1. dysprosium(0001) [P63/mmc]/chromium tetraboride (001) [Pnnm]: ML-r2SCAN+rVV10 (remark: this method failed a lab check) work of separation per unit area 4.03 J m⁻²
2. Fd-3m Co3O4(110) on Amm2 BaTiO3(100): ML-r2SCAN+rVV10 with HSE06 band edges valence-band offset (Co3O4 minus BaTiO3) 0.41 eV
3. magnesium diboride on a H-terminated diamond(110) substrate: ML-DFT (r2SCAN) energy per unit interface area 0.85 J m⁻²
4. Ta2SnO6(13-1) surface (space group C2/m): ML-r2SCAN+rVV10 surface energy 0.72 J m⁻²